Rough figures, taken from calculations and perturbed at random.

At the approximate r2SCAN level, the E<sub>m</sub> (3D, upper bound) for interstitial tin (Sn<sub>i</sub>) diffusion in wurtzite zinc(II) oxide (+4 charge state) (remark: r2SCAN's barrier changed by +0.32 eV from the smaller supercell to the larger, so it may not be converged in the cell's size; In r2SCAN another form that isn't compact lies up to 0.3 eV below the one that the barrier counts from) is 1.34 eV.
Here the dopant energy on the As sublattice deep inside GaAs, relative to the primary interface site for Bi replacing As at the interface between In<sub>0.25</sub>Ga<sub>0.75</sub>As and the GaAs(001) substrate (at a coverage of 1.56 × 10¹⁴ atoms cm⁻²) is given by approximate r2SCAN as about 0.05 eV.
Estimated E(solute at interface) − E(solute in bulk InP) for the fluorine interstitial at the interface between In<sub>0.5</sub>Ga<sub>0.5</sub>As and the InP(001) substrate (at a coverage of 1.43 × 10¹⁴ atoms cm⁻²) (approximate r2SCAN): about -0.2 eV.
The approximate r²SCAN+rVV10 with HSE06 band edges prediction for the p-type SBH of monolayer GaS on Y(0001) (remark: the sheet didn't stay whole; this method failed a lab check: a barrier's change between two contacts, against spectra) is 1.44 eV.
According to approximate r²SCAN+rVV10 with HSE06 band edges, the electron barrier from the bottom layer into the top layer for the 2D heterostructure GaTe/Bi<sub>2</sub>Te<sub>3</sub> equals about 1.1 eV.
The approximate r2SCAN result for the upper-bound estimate of the (1 0 0) in-plane migration energy barrier of diffusion of the La<sub>Hf</sub>-Vac<sub>Hf</sub> complex in monoclinic hafnia (-5 charge state) is 4.0 eV.
System: diffusion of the Sn<sub>Ir</sub>-Vac<sub>Ir</sub> complex in fcc iridium; functional: approximate r2SCAN; E<sub>b</sub> (solute–vacancy, positive = attractive): about 0.43 eV.
With the approximate r2SCAN functional, the dopant energy on the As sublattice deep inside In<sub>0.25</sub>Ga<sub>0.75</sub>As, relative to the primary interface site for Sb in place of As at the interface of In0.25Ga0.75As on GaAs(001) (1.56×10¹⁴ per cm²) works out to 0.04 eV.
For the E<sub>b</sub> (solute–vacancy, positive = attractive) for diffusion of the Zr<sub>Rh</sub>-Vac<sub>Rh</sub> complex in fcc rhodium metal, the approximate r2SCAN value is about 0.11 eV.
The short answer is that the approximate HSE06 + SOC electron barrier from the first layer into the second layer for GaAs0.25Sb0.75/In0.5625Ga0.4375As0.8125Sb0.1875 on InP(001) is about -0.5 eV.
Within approximate r²SCAN+rVV10 with HSE06 band edges, the electron barrier from the substrate into the film for Pnma LaRhO3(100) on R3c BiFeO3(11-20) comes to about -0.48 eV.
The table lists the approximate r²SCAN+rVV10 with HSE06 band edges hole barrier from the bottom layer into the top layer for the 2D heterostructure PtSSe/Mo<sub>0.5</sub>W<sub>0.5</sub>S<sub>2</sub> (remark: this method failed a lab check: barrier for holes) as about -0.07 eV.
The approximate HSE06 data give the pairing energy for neutral defects (positive if bound) for Ca<sub>Al</sub>-Mg<sub>Al</sub> in alpha-aluminum oxide (R-3c) as 0.71 eV.
Property: E<sub>m</sub> (3D, upper bound); system: interstitial indium (In<sub>i</sub>) diffusion in zircon-type hafnium orthosilicate (+3 charge state); approximate r2SCAN value: about 1.7 eV.
At the approximate r²SCAN+rVV10 with HSE06 band edges level, the electron barrier from the substrate into the film for Ga<sub>2</sub>AsP(100) [zincblende (110)] with a Bi<sub>2</sub>GeTe<sub>4</sub>(0001) overlayer is -1.40 eV.
The predicted n-type SBH for an YB<sub>12</sub>(111) contact to CrCl<sub>3</sub>(0001) (remark: this method failed a lab check: a barrier's change between two metals on one substrate), using approximate r²SCAN+rVV10 with HSE06 band edges, is about 1.4 eV.
For the Na interstitial at the interface between Si<sub>0.5</sub>Ge<sub>0.5</sub> and the Si(001) substrate (at a coverage of 1.69 × 10¹⁴ atoms cm⁻²) (remark: the alloy is an ordered stand-in), we find the approximate HSE06 E(solute at interface) − E(solute in bulk Si<sub>0.5</sub>Ge<sub>0.5</sub>) to be about 0.09 eV.
